Machine-learning estimates, not calculations

{"formula": "Na2HgO2 (001) (I4/mmm)/TiS3 (10-1) (P21/m) interface", "xc": "estimated r²SCAN+rVV10", "work of separation [J m⁻²]": 0.34}
{"formula": "LaPb3 (100) (Pm-3m)/CaWO4 (101) (I41/a) interface", "xc": "estimated r²SCAN+rVV10", "remark": "this method failed a lab check: work of separation", "work of separation [J m⁻²]": 0.83}
{"formula": "K2MgH4 (001) (I4/mmm)/RbSmS2 (11-20) (R-3m) interface", "xc": "estimated r²SCAN+rVV10", "work of separation [J m⁻²]": 0.42}
{"formula": "AuZn (100) (Pm-3m)/AlGaN2 (010) (Pmc21) [wurtzite (10-10)] interface", "xc": "estimated r²SCAN+rVV10", "remark": "this method failed a lab check: work of separation", "work of separation [J m⁻²]": 2.36}
{"formula": "Ta2C (01-11) (P-3m1)/IrO2 (101) (P42/mnm) interface", "xc": "estimated r²SCAN+rVV10", "work of separation [J m⁻²]": 4.3}
{"formula": "Hf (0001) on BaF2 (110) (fluorite type)", "xc": "estimated r²SCAN+rVV10", "remark": "this method failed a lab check: a work of adhesion's change between two substrates", "work of separation [J m⁻²]": 0.82}
{"formula": "Ta (110) (Im-3m)/PtIn2 (111) (Fm-3m) interface", "xc": "estimated r²SCAN+rVV10", "work of separation [J m⁻²]": 2.71}
{"formula": "HgIn (10-14) (R-3m)/Ba2ZnO3 (001) (C2/c) interface", "xc": "estimated r²SCAN+rVV10", "remark": "this method failed a lab check: work of separation", "work of separation [J m⁻²]": 0.91}
{"formula": "BaPd (010) (Cmcm)/Ag3Sn (100) (Pmmn) interface", "xc": "estimated r²SCAN+rVV10", "work of separation [J m⁻²]": 1.16}
{"formula": "AgMg (110) on BaO-terminated BaTiO3 (001) (cubic perovskite type)", "xc": "estimated r²SCAN+rVV10", "remark": "this method failed a lab check: a work of adhesion's change between two substrates", "work of separation [J m⁻²]": 0.57}
{"formula": "NbAs (103) (I41md)/Au (100) (Fm-3m) interface", "xc": "estimated r²SCAN+rVV10", "work of separation [J m⁻²]": 1.99}
{"formula": "Be (0001) on SrMoO4 (112) (scheelite type)", "xc": "estimated r²SCAN+rVV10", "remark": "this method failed a lab check: a work of adhesion's change between two substrates", "work of separation [J m⁻²]": 0.8}
{"formula": "HfSiS (001) (P4/nmm)/Sr3SnO (100) (Pm-3m) interface", "xc": "estimated r²SCAN+rVV10", "work of separation [J m⁻²]": 1.35}
{"formula": "Cmc21 Cs2Se3(110) on Fd-3m Ge(100)", "xc": "estimated r²SCAN+rVV10", "work of separation [J m⁻²]": 0.69}
{"formula": "P-62m Pd2Ge(10-10) on P42/mnm IrO2(110)", "xc": "estimated r²SCAN+rVV10", "work of separation [J m⁻²]": 2.26}
{"formula": "Pm-3m BaNbO3(111) on Immm RbO(011)", "xc": "estimated r²SCAN+rVV10", "remark": "this method failed a lab check: work of separation", "work of separation [J m⁻²]": 0.61}
{"formula": "Fm-3m Ir(110) on C2/m Pt3Si(10-1)", "xc": "estimated r²SCAN+rVV10", "work of separation [J m⁻²]": 4.41}
{"formula": "Fe (111) (Im-3m)/Nb3Ge (111) (Pm-3n) interface", "xc": "estimated r²SCAN+rVV10", "work of separation [J m⁻²]": 4.96}
{"formula": "Bi (0001) on B-terminated MgB2 (10−14) (aluminium diboride type)", "xc": "estimated r²SCAN+rVV10", "remark": "this method has passed no lab check, and failed one on pairs that react", "work of separation [J m⁻²]": 0.74}
{"formula": "ScSi (001) (Cmcm)/SrMg2As2 (0001) (P-3m1) interface", "xc": "estimated r²SCAN+rVV10", "remark": "this method failed a lab check: work of separation", "work of separation [J m⁻²]": 1.22}
{"formula": "CoPt (001) (P4/mmm)/NbTe2 (10-1) (C2/m) interface", "xc": "estimated r²SCAN+rVV10", "work of separation [J m⁻²]": 1.77}
{"formula": "Ru (0001) on YB-terminated YB2 (11−21) (aluminium diboride type)", "xc": "estimated r²SCAN+rVV10", "remark": "this method has passed no lab check, and failed one on pairs that react", "work of separation [J m⁻²]": 4.39}
{"formula": "Nb4AlC3 (0001) (P63/mmc)/RbGeI3 (110) (Pm-3m) interface", "xc": "estimated r²SCAN+rVV10", "remark": "this method failed a lab check: work of separation", "work of separation [J m⁻²]": 1.91}
{"formula": "C (111) (Fd-3m)/TlSbTe2 (0001) (R-3m) interface", "xc": "estimated r²SCAN+rVV10", "work of separation [J m⁻²]": 1.06}